Surrogate-model predictions for possibly hypothetical materials.

formula	space group	case	theory	surface energy [J/m2]
Nb5Ru4(110)	I4/mmm, No. 139	-	ML-r²SCAN	2.3
La8Ge5Se	I-4	(101) surface	ML-r²SCAN	0.9
Ag2AlLa8(40-1)	C2/m, No. 12	-	ML-r²SCAN	0.8
Cu3Ir3S8(01-15)	R-3m, No. 166	-	ML-r²SCAN	0.8
YHf2F11	Ibam	(100) surface	ML-r²SCAN	0.6
AgAl2F12Na5(11-20)	R3, No. 146	-	ML-r²SCAN	0.5
Ca3InRh5(10-12)	P-3m1, No. 164	-	ML-r²SCAN	1.3
TlMo6S8	R-3	(10-10) surface	ML-r2SCAN+D4	0.5
CoLaMn(100)	C2/m, No. 12	-	ML-r²SCAN	1.0
Ni3CaAs4F16	Imm2	(110) surface	ML-r2SCAN+U	0.2
BaAuSn3	I4mm	(101) surface	ML-LDA	0.7
C3Si2Zr5(01-18)	R-3m, No. 166	-	ML-r²SCAN	2.0
RhBi2	Pa-3	(100) surface	ML-r2SCAN+rVV10	0.8
Ga2GeP4Zn(001)	I-4, No. 82	-	ML-r2SCAN+rVV10	1.2
KScSe6Sr4(103)	I4_1/amd, No. 141	-	ML-r2SCAN+rVV10	0.6
Au2RhTa3Zr4(110)	P-42m, No. 111	-	ML-r²SCAN	2.1